Machine-learning estimates, not calculations

Sc migration by the vacancy mechanism in SiC (P63mc) (4H, on C's site, paired with a vacancy of C, charge -1) was studied in estimated r2SCAN meta-GGA, where its migration barrier equals 4.63 eV.

Within ML-predicted HSE06 hybrid DFT, substitutional As on the O site neighboring substitutional Ga on the Si site in α-quartz silica is found to have a binding energy (positive if they attract) (Fermi level at mid-gap) of 0.96 eV.

C on O's site next to I on O's site in monoclinic HfO2 (P21/c) was studied in ML-estimated HSE06 hybrid DFT, where its binding energy (positive if they attract) (C_O(+4) + I_O(+1) → C_O–I_O(+5)) equals 0.28 eV.

Within ML-HSE06 hybrid DFT, In at a substitutional site neighboring interstitial C in diamond (carbon) (remark: shallow levels aren't counted) is found to have a transition level above valence band (+1/0) of 1.5 eV.

Within ML-HSE06 hybrid DFT, Au hopping between interstitial positions in tetragonal hafnium silicate (I4_1/amd, no. 141) (zircon-type, q = +3) is found to have a migration barrier of 1.09 eV.

Y hopping between interstitial positions in hexagonal boron nitride (P6_3/mmc, no. 194) (hexagonal, q = +3) was studied in ML-estimated r2SCAN meta-GGA, where its migration barrier equals 0.7 eV.

Within surrogate r2SCAN meta-GGA, Co-vacancy-assisted migration of Co-site Te in cubic cobalt disilicide (Fm-3m, no. 225) (fluorite-type) is found to have a migration barrier of 3.1 eV.

Within ML-estimated HSE06 hybrid DFT, interstitial Cr next to interstitial O in diamond cubic Si (Fd-3m) is found to have a binding energy (positive if they attract) (between neutral defects) of 0.55 eV.

Hf migration by the interstitial mechanism in WSe2 (P63/mmc) (bulk 2H, charge +1) was studied in surrogate HSE06 hybrid DFT, where its migration barrier equals 1.81 eV.

Within ML-HSE06 hybrid DFT, Ta on Y's site next to a vacancy of Y in cubic Y2O3 (Ia-3) is found to have a binding energy (positive if they attract) (Ta_Y(+2) + v_Y(0) → Ta_Y–v_Y(+2)) of 0.68 eV.

Within ML-HSE06 hybrid DFT, substitutional Al on the Zn site neighboring a Cr interstitial defect in zinc-blende ZnS is found to have a binding energy (positive if they attract) (Al_Zn(+1) + Cr_i(-1) → Al_Zn–Cr_i(0)) of 0.74 eV.

Substitutional Cd on the Ga site neighboring an As-site vacancy in CuAu-type InGaAs2 (an ordered alloy) was studied in surrogate HSE06 hybrid DFT, where its binding energy (positive if they attract) (Cd_Ga(-1) + v_As(+1) → Cd_Ga–v_As(0)) equals 0.88 eV.

Within estimated HSE06 hybrid DFT, substitutional B on the Hf site neighboring substitutional Si on the Zr site in monoclinic HZO (Pc, no. 7) (an ordered alloy) is found to have a binding energy (positive if they attract) (between neutral defects) of 0.86 eV.

K on Al's site next to interstitial H in wurtzite AlN (P63mc) was studied in ML-HSE06 hybrid DFT (remark: shallow levels aren't counted), where its transition level above valence band (0/-1) equals 1.39 eV.

Within surrogate HSE06 hybrid DFT, substitutional Mg on the Al site neighboring a F interstitial defect in sapphire (alumina) is found to have a binding energy (positive if they attract) (Mg_Al(-1) + F_i(+1) → Mg_Al–F_i(0)) of 1.04 eV.

Within surrogate HSE06 hybrid DFT, a vacancy of As next to interstitial Cl in zinc-blende GaAs (F-43m) (remark: shallow levels aren't counted) is found to have a transition level above valence band (-1/-2) of 1.21 eV.